ML-HSE predicts that CaAg2SnS4 (P1) has a predicted band gap of 1.66 eV. ML-r²SCAN predicts that Ac2S2At (I4/mcm) has a ħω_p of 2.46 eV. ML-r²SCAN gives amorphous Sb81Ca19 oxynitride with 35% N (remark: a learned potential made the glass) a predicted gap with tail states of 2.02 eV. ML-r²SCAN gives a (112) slab of BBO (I422) (from the bulk band edges) an E_vac − E_VBM of 6.35 eV. ML-HSE predicts that Mg on K's site in K2MgGeSe4 (R-3m) (remark: further charges may be stable) has a (+/0) donor level above the valence band of 1.83 eV. ML-r²SCAN gives the VPd2/silicon (001) contact, with Mg segregation an interface energy of -0.54 J m⁻². ML-r²SCAN predicts that the dinickel germanide/3C-SiC (001) contact has an interface energy of 1.40 J m⁻². ML-r²SCAN gives MgCdSi2P4 (I-4) an electron band mass of 0.40 m_0. ML-r2SCAN+rVV10 gives the palladium (001)/yttrium orthosilicate (001) (X2 oxyorthosilicate structure) interface (remark: this method failed a lab check) a separation work of 1.18 J m⁻². ML-r²SCAN gives lithium lanthanum tungstate (P-1) an electron band mass of 6.9 m_0. ML-r²SCAN predicts that Ca3SrTi8O8N8 (P1) has an ε(0) of 47.3. ML-r2SCAN+rVV10 gives tetragonal tin (100) grown on orthorhombic silicon disulfide (110), coincidence cell 2 (remark: this method failed a lab check) an ideal work of separation (W_sep) of 0.22 J m⁻².